formula, symmetry, case, method, ionization potential [eV]
orthorhombic ZnBON, Pca2_1, "(010) face, from the bulk band edges", ML-HSE06, 6.4
orthorhombic CaScAgSe2S, Cmcm, "(001) face, from the bulk band edges", ML-r2SCAN+rVV10, 5.1
cubic Ni3NF3, Pm-3m, "(110) face, from the bulk band edges", ML-r2SCAN, 5.0
K3HTe2O8, C2/c, "(20-1) surface, from the bulk band edges", ML-r2SCAN, 6.5
AlAs, P63mc, "(21-30) surface, from the bulk band edges", ML-r2SCAN, 5.5
tetragonal SrCaPF, P4/nmm, "(101) face, from the bulk band edges", ML-HSE06, 3.4
CaAl4O7, Pmn21, "(210) surface, from the bulk band edges", ML-r2SCAN, 7.6
tetragonal MgAl2Se4, I-4, "(100) face, from the bulk band edges", ML-r2SCAN+rVV10, 7.4
tetragonal Se2O3F2, I4_1/acd, "(112) face, from the bulk band edges", ML-r2SCAN+rVV10, 7.7
ScAl7GaRh7O24, R-3m, "(0001) surface, from the bulk band edges", ML-HSE06, 6.7
monoclinic gold trifluoride, C2/c, "(31-1) face, from the bulk band edges", ML-HSE06, 10.1
cubic Cd2Te2W3Se6, Pm-3m, "(211) face, from the bulk band edges", ML-HSE06, 5.3
rhombohedral ordered Mg1.2Zn1.8Sb2, R3m, "(10-11) face, from the bulk band edges", ML-r2SCAN+rVV10, 4.3
monoclinic SrSiP2, C2/c, "(021) face, from the bulk band edges", ML-HSE06, 4.6
orthorhombic Sr2FeCrO5, Pmc2_1, "(110) face, from the bulk band edges", ML-r2SCAN, 4.5
monoclinic Bi2ZnSe4, C2/m, "(20-1) face, from the bulk band edges", ML-r2SCAN+rVV10, 5.3
rhombohedral lanthana, R-3c, "(0001) face, from the bulk band edges", ML-r2SCAN, 3.7
Sr2CuO3, Immm, "(101) surface, from the bulk band edges", ML-r2SCAN, 2.2
monoclinic silver pyrovanadate, C2/c, "(100) face, from the bulk band edges", ML-r2SCAN, 5.9
monoclinic Li3Mg2US6, C2/m, "(20-1) face, from the bulk band edges", ML-HSE06, 5.9
rhombohedral yttrium carbodiimide, R-3c, "(01-12) face, from the bulk band edges", ML-HSE06, 7.2
rhombohedral BaZn6Pd7F42, R-3, "(02-21) face, from the bulk band edges", ML-r2SCAN, 9.7
triclinic Na6NbF12, P-1, "(001) face, from the bulk band edges", ML-HSE06, 8.7
triclinic C12H21ClN2O, P-1, "(001) face, from the bulk band edges", ML-r2SCAN+rVV10, 5.4